formula & space group & functional & electronic contribution to the dielectric constant \\
\hline
Ge₃H₄RbSi₇O & P2₁ & ML-HSE06 & 6.4 \\
C8H11FeO5 & P21/m & ML-HSE06 & 2.9 \\